Estimated by a model fitted to DFT

With ML-predicted HSE, we obtain for a pair made of substitutional tellurium on the carbon site and substitutional oxygen on the carbon site in zinc-blende silicon carbide an association energy ((O_C-Te_C)⁴⁺ formed from O_C²⁺ + Te_C²⁺, energy cost of separating the pair) of -1.49 eV.
Calculations on a pair made of a chlorine interstitial and substitutional iodine on the oxygen site in β-gallium oxide with ML-estimated HSE yield an association energy ((I_O-Cl_i)³⁺ formed from I_O²⁺ + Cl_i¹⁺, energy cost of separating the pair) of -0.45 eV.
Calculations on N on O's site next to Nb on Si's site in alpha-quartz SiO2 (P3221) with surrogate HSE (remark: shallow levels aren't counted) yield an ε(0/1-) − Ev of 6.44 eV.
Calculations on a pair made of substitutional iodine on the nitrogen site and substitutional hafnium on the gallium site in α-gallium nitride with ML-estimated HSE yield an association energy ((Hf_Ga-I_N)¹⁺ formed from Hf_Ga¹⁺ + I_N⁰, energy cost of separating the pair) of 0.21 eV.
With surrogate HSE, we obtain for a pair made of a lithium interstitial and a cobalt interstitial in baddeleyite-type hafnium oxide an association energy ((Co_i-Li_i)¹⁺ formed from Co_i⁰ + Li_i¹⁺, energy cost of separating the pair) of 0.15 eV.
With ML-predicted HSE, we obtain for a pair made of substitutional tungsten on the aluminum site and substitutional silicon on the aluminum site in α-alumina (R-3c) (remark: shallow levels aren't counted) an ε(3-/4-) − Ev of 8.08 eV.
Calculations on Fe on Zr's site next to P on Zr's site in monoclinic ZrO2 (P21/c) with ML-HSE (remark: shallow levels aren't counted) yield an ε(2+/1+) − Ev of 0.78 eV.